Estimated by a model fitted to DFT

When the beryllium–fluorine complex (Be_Mg–F_O) in B1 MgO is calculated with ML-HSE, the binding energy (positive if they attract) (Be_Mg(-1) + F_O(+1) → Be_Mg–F_O(0)) is 1.11 eV.
We ran ML-estimated HSE on the carbon–zinc complex (C_O–Zn_Sn) in α-SnO (remark: shallow levels aren't counted) and found that its transition level above valence band (+3/+2) is 0.36 eV.